1. orthorhombic SiB3 (010)/cubic KMgF3 (100): ML-r2SCAN+rVV10 with HSE06 band edges valence offset (film less substrate) 4.39 eV
2. Pbca HfO2(001) on P21/m TiS3(10-1): ML-r2SCAN+rVV10 with HSE06 band edges valence offset (film less substrate) -3.08 eV
3. Pnma SnS(100) on Pnma La2TiO5(001): ML-r2SCAN+rVV10 with HSE06 band edges valence offset (film less substrate) 2.67 eV
4. orthorhombic AlGaN2 (010) [wurtzite (10-10)]/cubic GeTe (100): ML-r2SCAN+rVV10 with HSE06 band edges valence offset (film less substrate) -2.73 eV